Approximate values from a learned model for materials that may not exist.

crystal  space group  theory  remark  highest optical phonon frequency at Γ [1/cm]
Co4SnGe3O12  P21/m  ML-r²SCAN  without LO-TO splitting  825